Estimated by a model fitted to DFT

formula; symmetry; case; theory; binding energy E_b (Fermi level at the host's own trapped hole's level, positive = bound) [eV]
polar orthorhombic hafnia; Pca21; Si–Sr complex (Si_{O}–Sr_{Hf}); estimated HSE06 hybrid DFT; 0.75